Estimates from a network trained on simulations for materials that may not exist (not calculations)

According to ML-r2SCAN, amorphous Ta53Sr47 oxide (remark: a learned potential made the glass) has a static dielectric constant of 14.
According to ML-r2SCAN+rVV10, double-layer CdPb2O2Br2 (remark: this method failed a lab check) has a work of adhesion (W_ad) of 0.31 J m⁻².
According to ML-r2SCAN, V3Os on amorphous HfO2 with 4.5 O/nm² between them (remark: a learned potential made the glass; this method failed a lab check) has an effective work function (EWF) of 4.1 eV.
At the ML-r2SCAN+rVV10 level, SnCu2Rb2Te4 (space group Fmm2) shows a ΔE_f of -0.6 eV atom⁻¹.
At the ML-r2SCAN+rVV10 level, the single-layer ZrNCl/Bi(01-12) interface shows a work per unit area to rigidly separate the interface of 0.3 J m⁻².
According to ML-HSE06, VCr3As4S4O12 (space group Cmmm) has a high-frequency relative permittivity of 4.6.
According to ML-r2SCAN+U, NiTl2GeO5 (space group P-1) has a hole effective mass m_h* of 2.1 mₑ.
According to ML-PBEsol, ZnMnCu2 (space group Fm-3m) has an incompressibility of 143 GPa.
According to ML-r2SCAN, the (101) surface of Sr4Mn5In2B6Pd2 (space group P4mm) has a vacuum work function of 3.4 eV.
According to ML-r2SCAN+rVV10, GaP(110) on top of Mg2Sn(111) (remark: this method failed a lab check) has an ideal work of separation (W_sep) of 0.7 J m⁻².
According to ML-r2SCAN, IrMgNaH6(01-18) (space group R-3m) (from the bulk band edges) has an ionization potential of 6.4 eV.
At the ML-HSE06 with spin–orbit coupling level, AlAs0.5Sb0.5/In0.5625Al0.4375As grown on InP(001) (remark: this method failed a lab check) shows a conduction band offset (second layer relative to the first layer) of -0.5 eV.
According to ML-r2SCAN, a neutral vacancy on the Hf sublattice in Sn7Ir7Hf6Y (space group R3) (Hf-rich) has a formation energy E_f of 4.4 eV.
According to ML-r2SCAN, Al2SbMo2S9 (space group C2) has a static ε_r of 14.
At the ML-HSE06 level, NbTb3O7 (space group Cmcm) shows a high-frequency relative permittivity of 4.3.
According to ML-r2SCAN+rVV10, Zr3Ba10P2S7 (space group P2/m) has a ΔE_f of -1.8 eV atom⁻¹.
According to ML-r2SCAN, Hf3C2O2 (space group R-3m) has a predicted band-gap energy of 0.0 eV.
According to ML-r2SCAN+rVV10, Ni8Cu7ZnBa14P16 (space group I-4m2) has a predicted band-gap energy of 0.0 eV.
According to ML-r2SCAN on a learned potential's paths, vacancy-mediated Se self-diffusion in Si23CSe48 (space group C2) (ion charge: 2, path: the easiest) has a diffusion barrier of 1.1 eV.
At the ML-r2SCAN+rVV10 with HSE06 band edges level, the Si-terminated La2SiO5(010)/Pt3Sn(111) interface shows an n-SBH of 2.9 eV.
According to ML-r2SCAN+rVV10 with HSE06 band edges, a Fe3Al(110)/AgInSe2(110) Schottky contact (remark: this method failed a lab check) has an n-SBH of -0.4 eV.
At the ML-r2SCAN+rVV10 with HSE06 band edges level, a Nb2B3(111)/SrN2O6(110) Schottky contact (remark: this method failed a lab check) shows an n-SBH of 1.1 eV.
According to ML-r2SCAN, Pt4Ni6Co3Fe4Mn3 (space group I-4m2) has an incompressibility of 192 GPa.
At the ML-HSE06 with spin–orbit coupling level, Hg0.5625Mg0.4375S/Hg0.4375Zn0.25Mg0.3125S0.3125Se0.6875 grown on ZnSe(001) (remark: this method failed a lab check) shows a conduction band offset (second layer relative to the first layer) of 0.1 eV.
At the ML-r2SCAN level, Sc4NiRh2Pt (space group R-3m) shows a predicted band-gap energy of 0.0 eV.
At the ML-r2SCAN level, Hf3Bi on amorphous HfO2 (remark: a learned potential made the glass; this method failed a lab check) shows an effective work function (EWF) of 3.4 eV.
At the ML-r2SCAN level, amorphous Si62Ta23Sc15 oxynitride with 11% N (remark: a learned potential made the glass) shows a formation energy E_f of -2.8 eV atom⁻¹.
According to ML-r2SCAN+rVV10 with HSE06 band edges, a Na(110)/ZnSiN2(010) Schottky contact (remark: this method failed a lab check) has an n-SBH of 2.1 eV.
According to ML-r2SCAN, amorphous SiO2/HfO2 with an oxide layer of 75% P and 25% Mo (remark: a learned potential made the glass; this method failed a lab check; the HfO2 is largely crystalline) has a threshold-voltage change (ΔV_TH) of -0.46 V.
According to ML-r2SCAN, PtNb on a-Al2O3, with 2 O/nm² at the interface (remark: a learned potential made the glass) has an unrelaxed W_ad of 2.6 J m⁻².
According to ML-r2SCAN+rVV10, cubic CdSe(100) on top of Bi2SiO5(100) (remark: this method failed a lab check) has an ideal work of separation (W_sep) of 0.9 J m⁻².
At the ML-r2SCAN+rVV10 level, Ag8Ge4TeSe4S7 (space group P1) shows a ΔE_f of -0.2 eV atom⁻¹.